Approximate values from a learned model for possibly hypothetical materials (not simulated directly):

SrSiS3 (C2/m), (120) facet, from the bulk band edges
functional: ML-HSE06
ionization potential: 6.5 eV

CaMgF4 (Cmcm), (100) facet, from the bulk band edges
functional: ML-r2SCAN
ionization potential: 8.6 eV

CaLaON (Pmma), (011) surface, from the bulk band edges
functional: ML-r2SCAN
ionization potential: 2.5 eV

MgSe (Fm-3m), (110) facet, from the bulk band edges
functional: ML-HSE06
ionization potential: 5.7 eV

NiNb2O6 (P21/c), (010) facet, from the bulk band edges
functional: ML-r2SCAN
ionization potential: 7.6 eV

Tm2NiMo4S11 (P63mc), (10-14) surface, from the bulk band edges
functional: ML-HSE06
remark: 4f levels left out
ionization potential: 5.6 eV

GeO2 (P6222), (11-22) surface, from the bulk band edges
functional: ML-HSE06
ionization potential: 10.0 eV

Na17Fe5O16 (Cm), (20-1) facet, from the bulk band edges
functional: ML-HSE06
ionization potential: 4.1 eV

Ba2Sn (Pnma), (101) surface, from the bulk band edges
functional: ML-r2SCAN
ionization potential: 2.5 eV

NdN (Fm-3m), (210) facet, from the bulk band edges
functional: ML-HSE06
remark: 4f levels left out
ionization potential: 3.2 eV

La2Se4O11 (C2/c), (201) facet, from the bulk band edges
functional: ML-HSE06
ionization potential: 7.3 eV

Zr2SnO6 (P321), (11-21) facet, from the bulk band edges
functional: ML-HSE06
ionization potential: 8.3 eV

Cs2AlTi2BO8 (Pna21), (011) facet, from the bulk band edges
functional: ML-HSE06
ionization potential: 7.1 eV

ordered Ba0.2Sr0.8O (C2/m), (001) facet, from the bulk band edges
functional: ML-HSE06
ionization potential: 4.0 eV

SrC2O2S2 (R3c), (11-20) facet, from the bulk band edges
functional: ML-r2SCAN
ionization potential: 5.8 eV

YCuOTe (P4/nmm), (001) facet, from the bulk band edges
functional: ML-HSE06
ionization potential: 5.2 eV

RbAsS6 (Pc), (100) surface, from the bulk band edges
functional: ML-HSE06
ionization potential: 6.1 eV

Fr2CeCl6 (P-3m1), (0001) facet, from the bulk band edges
functional: ML-HSE06
ionization potential: 7.9 eV

La2O3 (Pnma), (101) facet, from the bulk band edges
functional: ML-HSE06
ionization potential: 5.4 eV

Zr(CO3)2 (Amm2), (001) surface, from the bulk band edges
functional: ML-r2SCAN
ionization potential: 8.5 eV

perovskite GdCoO3, (121) facet, from the bulk band edges
functional: ML-r2SCAN+U
ionization potential: 6.6 eV

RbLi3Se2 (C2/m), (010) surface, from the bulk band edges
functional: ML-r2SCAN+rVV10
ionization potential: 4.7 eV

C6H10N8O8Zn3 (P21/c), (101) facet, from the bulk band edges
functional: ML-HSE06
ionization potential: 8.0 eV

W2OF8 (P1), (11-2) facet, from the bulk band edges
functional: ML-HSE06
ionization potential: 7.7 eV